Machine-learning estimates, not calculations

ZrW2(100) deposited on TiPtGe(100) was studied in estimated r2SCAN+rVV10 (remark: this method failed a lab check: work of separation), where its work of separation equals 4.35 J/m².
NbIr(100) deposited on BaCu2Se2(001) was studied in estimated r2SCAN+rVV10 (remark: this method failed a lab check: work of separation), where its work of separation equals 3.27 J/m².